Machine-learning estimates, not calculations

surrogate r2SCAN+rVV10 gives Fm-3m Cu(110) on P-3m1 CaMg2N2(10-11) (remark: this method failed a lab check: work of separation) a separation work of 1.78 J/m².